La4 Pt2 Rh1 (space group C2/m) / ML-r2SCAN / Debye velocity 1.5 km/s
Sr2 Ti1 Zr16 (space group R3m) / ML-r2SCAN / Debye velocity 2.7 km/s